| crystal | symmetry | functional | remark | result |
|---|---|---|---|---|
| TiAl(101) on HfO2(−111) (baddeleyite structure) | - | ML-r2SCAN+rVV10 | this method failed a lab check | separation work 1.7 J/m^2 |
| monolayer MoSSe (Se side down) on Mg(0001) | - | ML-r2SCAN+rVV10 with HSE06 band edges | this method failed a lab check | Schottky barrier height for electrons 0.6 eV |
| K5Sc3F14 | No. 157 | ML-r2SCAN and HSE06 | - | optical dielectric constant 2.0 |
| CuPd(110)/CrB-structured NbB(010) interface | - | ML-r2SCAN+rVV10 | this method failed a lab check | separation work 4.2 J/m^2 |